Estimates, from a fitted model

# ML-estimated a lattice parameter [ångströms]; ML-estimated melting point [K]; ML-estimated thermal conductivity k [W m⁻¹ K⁻¹]
HoPtSb (F-43m) | 6.47, 2008, 2.96
Y6Ag16O (Im-3m) | 9.12, 1313, 25.9
CoBiH4BrO4 (P4/n) | 7.12, 754, 1.22
Rb2PdI2Cl4 (I4/mmm) | 7.88, 637, 0.75
Ba0.7848Ca0.0872Cu0.983Sr0.147C2O6 (P321) | 7.73, 1167, 1.90
InSbO4 (P42/mnm) | 4.924, 1935, 41.8
RbI0.08Br0.92 (Fm-3m) | 7.94, 945, 1.88
Ga1.38Co3Ge0.62S2 (R-3m) | 5.533, 1266, 2.52
Ca12Be17Se29 (F-43m) | 7.24, 1600, 4.28
Ni2VPb (Fm-3m) | 6.133, 1342, 9.4
BaMnAg2Sb2O8 (P-3) | 6.173, 1430, 1.65
Ta0.76Ti0.24B2 (P6/mmm) | 3.118, 3334, 68
ScN4 (I4/m) | 6.37, 967, 10.9
Ba2CdRuO6 (R-3m) | 6.73, 1673, 1.82
Pt0.98Rh0.02Bi2 (P31m) | 7.38, 948, 10.9
Mn2SiRh (I-4m2) | 5.240, 1681, 9.9
Sc0.21In1.79O3 (R-3c) | 7.19, 2011, 6.5
Fe1.6Co0.4PtSi (Fm-3m) | 6.301, 1419, 14.3
KFe2Ge2 (I4/mmm) | 4.037, 1108, 3.39
Ag0.65Bi0.45Cl0.25I1.75 (R-3m) | 7.13, 648, 0.212
Ti12Fe1.5Pb3.5 (I4/mmm) | 7.37, 1513, 4.85
CeBeHRu (P4/nmm) | 4.622, 1382, 4.93
Fe2Hf0.67Nb0.33 (P63/mmc) | 5.487, 1950, 12.7
MnBiIr (F-43m) | 6.54, 1307, 9.9
CsNb3H2NO2 (P-42_1m) | 6.81, 1449, 7.7
BaSr4Co2P4 (P4/ncc) | 9.99, 1476, 1.16
K2CrTi(AsO4)3 (P213) | 9.21, 1281, 1.71
Mn3Zn0.25Co0.75N0.74 (Pm-3m) | 4.070, 1424, 10.8
Sr3Nb4F2O12 (P4_332) | 8.67, 1749, 1.60
Sb0.79Cr1.21O3 (R-3c) | 7.20, 1658, 3.64
KNbMoO6 (Fd-3m) | 9.54, 1425, 1.94
CuBi0.9Pb0.1TeO (P4/nmm) | 4.061, 1094, 0.81